Machine-learning estimates (not simulated directly).

Crystal & Space group & Theory & Result \\
\hline
tetragonal Pt2RhZn & P4/mmm, no. 123 & ML-r²SCAN & universal elastic anisotropy (AU) 0.54 \\
orthorhombic Au2Ga3Hf2IrZr & Amm2, no. 38 & ML-r²SCAN & minimum plasma frequency 1.79 eV \\